Predictions of a model fitted to DFT for known or invented materials:

* amorphous La21Sr20Te59: ML-r2SCAN (remark: a learned potential made the glass) low-frequency dielectric constant 20.0
* cubic Ta6FeIn(201) in Pm-3: ML-RPBE Ead of H using RPBE -0.86 eV
* monoclinic Cu3MoO3 in P21/m: ML-r2SCAN E_f -1.09 eV per atom
* AlB2-type YSi2 (10-11)/tetragonal Ga2Te5 (100) contact, lattice match 3: ML-r²SCAN+rVV10 with HSE06 band edges (remark: this method failed a lab check) n-type SBH 0.50 eV
* BaCdSe2 in Pnma, (101) surface: ML-r²SCAN+rVV10 γ_surf 0.57 J/m2
* non-crystalline Si29Se71: ML-r²SCAN+D3 (remark: a learned potential made the glass) formation energy per atom (ΔEf) -0.35 eV per atom
* amorphous B66Si17Ge13Zn4 oxide: ML-r²SCAN+rVV10 (remark: a learned potential made the glass) E 32.9 GPa
* monoclinic GeS2 in P21/c, point defect Ga_Ge: ML-HSE06 (remark: further charges may be stable) (+/0) donor level above the valence band 0.52 eV
* TaN (100)/1L-SnS2: ML-r²SCAN+rVV10 with HSE06 band edges (remark: this method failed a lab check) n-type SBH 0.34 eV
* monoclinic Sn2IrO6 in P21/c, point defect V_O (q = 0), O-rich conditions: ML-r2SCAN E_f 3.58 eV
* monoclinic Zr8VGa4Si2Te11(100) in C2/m: ML-r2SCAN γ_surf 0.19 J/m2
* bilayer BiBr2: ML-r²SCAN+rVV10 (remark: this method failed a lab check) work of separation W_sep 0.189 J/m2
* O-doped Mo at 550 K: ML-r2SCAN Gibbs energy of GB segregation -2.69 eV
* amorphous Al33Si25Fe21B21 oxide: ML-r2SCAN (remark: a learned potential made the glass) low-frequency dielectric constant 6.35
* rhombohedral Ba4ZrSe6 in R-3c, point defect Dy_Ba: an ML model of the study of a defect (r²SCAN, against HSE06's band edges, with one trapped carrier's self-interaction removed) (remark: further charges may be stable) ΔEf of the defect at midgap under optimal growth conditions for its formation 0.12 eV
* Sc7Se3S5 in Fmm2: ML-r2SCAN estimated VBM–CBM gap 0.00 eV